Surrogate-model predictions

β-Ga2O3, Ni on Ga's site next to interstitial O by ML-HSE06 (remark: shallow levels aren't counted) → transition level below conduction band (+1/0) 2.82 eV